# A fitted model's guesses for known or invented materials

Li3Pb in Fm-3m
functional: ML-r2SCAN meta-GGA
bulk resistivity at room temperature: 18.4 μΩ-cm

Gd3InO in R-3, No. 148
functional: ML-DFT (PBEsol)
bulk resistivity at room temperature: 97 μΩ-cm

YbOsO3 in Cmcm
functional: ML-r2SCAN meta-GGA
bulk resistivity at room temperature: 79 μΩ-cm

ScWAs3 in Cmc21
functional: ML-r2SCAN meta-GGA
bulk resistivity at room temperature: 68 μΩ-cm

Mn2GaC in R3m
functional: ML-r2SCAN meta-GGA
bulk resistivity at room temperature: 40.2 μΩ-cm

Ni2AuGe4 in R-3m, No. 166
functional: ML-r2SCAN meta-GGA
bulk resistivity at room temperature: 14.9 μΩ-cm

RuPtZn6 in Fm-3m
functional: ML-r2SCAN meta-GGA
bulk resistivity at room temperature: 17.5 μΩ-cm

ScTiBe3Cu in P-6m2, No. 187
functional: ML-r2SCAN meta-GGA
bulk resistivity at room temperature: 37.4 μΩ-cm

TiVRuPt in Pm-3m, No. 221
functional: ML-r2SCAN meta-GGA
bulk resistivity at room temperature: 48 μΩ-cm

TaGa2 in Fddd, No. 70
functional: ML-PBEsol+SOC
bulk resistivity at room temperature: 29.4 μΩ-cm

ErRhSi2 in P6322, No. 182
functional: ML-r2SCAN meta-GGA
bulk resistivity at room temperature: 40.6 μΩ-cm

Hf3ZnC2Bi in C222
functional: ML-r2SCAN meta-GGA
bulk resistivity at room temperature: 28.9 μΩ-cm

MgAuSb in F-43m, No. 216
functional: ML-PBEsol+SOC
bulk resistivity at room temperature: 26.2 μΩ-cm

Ni3Ge in P-6m2, No. 187
functional: ML-r2SCAN meta-GGA
bulk resistivity at room temperature: 12.1 μΩ-cm

ScTi4N3 in P63/mmc
functional: ML-r2SCAN meta-GGA
bulk resistivity at room temperature: 47 μΩ-cm

La2Pr2Al2Ir3Rh3 in C2/m, No. 12
functional: ML-PBEsol+SOC
bulk resistivity at room temperature: 64 μΩ-cm

MoTaB4 in Immm, No. 71
functional: ML-r2SCAN meta-GGA
bulk resistivity at room temperature: 12.1 μΩ-cm

Hf4C3N in C2/m, No. 12
functional: ML-r2SCAN meta-GGA
bulk resistivity at room temperature: 12.0 μΩ-cm

Mn7SnN2 in P4/mmm
functional: ML-r2SCAN meta-GGA
bulk resistivity at room temperature: 48 μΩ-cm

Mn3Ge in I4mm, No. 107
functional: ML-DFT (PBEsol)
bulk resistivity at room temperature: 90 μΩ-cm

Pd4S in P-421c, No. 114
functional: ML-r2SCAN meta-GGA
bulk resistivity at room temperature: 58 μΩ-cm

Hf4Zn2N in Im-3m
functional: ML-r2SCAN meta-GGA
bulk resistivity at room temperature: 108 μΩ-cm

SnTa3Se6 in P63/mcm, No. 193
functional: ML-r2SCAN meta-GGA
bulk resistivity at room temperature: 97 μΩ-cm

RhB in P63/mmc
functional: ML-r2SCAN meta-GGA
bulk resistivity at room temperature: 7.4 μΩ-cm

MgTiNiPt in I41/amd, No. 141
functional: ML-r2SCAN meta-GGA
bulk resistivity at room temperature: 30.9 μΩ-cm

Li7Pd5 in C2/m
functional: ML-r2SCAN meta-GGA
bulk resistivity at room temperature: 8.3 μΩ-cm

Zr8Nb3ZnGa24Mo3 in P-3m1, No. 164
functional: ML-r2SCAN meta-GGA
bulk resistivity at room temperature: 51 μΩ-cm

Sc2Co5SiB2 in P4/mbm, No. 127
functional: ML-r2SCAN meta-GGA
bulk resistivity at room temperature: 17.2 μΩ-cm

SrMgPd in Pnma
functional: ML-r2SCAN meta-GGA
bulk resistivity at room temperature: 14.0 μΩ-cm

Sc2CuSi2 in P4/mbm, No. 127
functional: ML-r2SCAN meta-GGA
bulk resistivity at room temperature: 32.0 μΩ-cm

Mg3In4 in Cmmm, No. 65
functional: ML-r2SCAN meta-GGA
bulk resistivity at room temperature: 8.7 μΩ-cm

MgLuAl2 in Imm2, No. 44
functional: ML-r2SCAN meta-GGA
bulk resistivity at room temperature: 13.4 μΩ-cm